crystal & space group & case & theory & remark & result \\
\hline
(130)-oriented RaGdCuS$_{3}$ surface & Cmcm & - & ML-DFT (r2SCAN) & - & surface energy σ 0.48 J/m2 \\
Fm$\bar{3}$m MgO(100) on a Pnma YScO$_{3}$(001) substrate & - & - & ML-r²SCAN+rVV10 & this method failed a lab check & W$_{sep}$ 1.14 J/m2 \\
Ca$_{0.42}$Sb$_{0.29}$Se$_{0.29}$ glass & - & - & ML-DFT (r2SCAN) & a learned potential made the glass & static dielectric constant ε$_{0}$ 20.9 \\
NbAlFeSi & F$\bar{4}$3m & - & ML-DFT (r2SCAN) & - & estimated E$_{g}$ 0.00 eV \\
bilayer NbCo2Te2 & - & - & ML-r²SCAN+rVV10 & this method failed a lab check & work of separation W$_{sep}$ 0.379 J/m2 \\
AlAs(110) contacted by NbRh & - & - & ML-DFT (r2SCAN) & - & interface energy 0.65 J/m2 \\
stannite copper zinc tin sulphide & - & carbon replacing tin & ML-hybrid DFT (HSE06) & further charges may be stable & (1+/0) donor level above the valence band 0.04 eV \\
Cs$_{2}$Mn$_{3}$Se$_{4}$ & I$\bar{4}$m2 & - & ML-hybrid DFT (HSE06) & - & high-frequency dielectric constant 4.72 \\
Pm$\bar{3}$m RuAl(110) contact to R$\bar{3}$ CaPtF$_{6}$(01$\bar{1}$2) & - & - & ML-r²SCAN+rVV10 with HSE06 band edges & this method failed a lab check & electron barrier height 1.09 eV \\
(001)-oriented LaNiSi$_{2}$ surface & Cmcm & - & ML-DFT (r2SCAN) & - & surface energy σ 1.32 J/m2 \\
Ga12CuRu9Au2 & Im-3m & - & ML-r²SCAN+D3 & - & shear modulus G 79 GPa \\
(321)-oriented V$_{6}$IrSi surface & Pm$\bar{3}$ & - & ML-DFT (r2SCAN) & - & E$_{vac}$ − E$_{F}$ 4.06 eV \\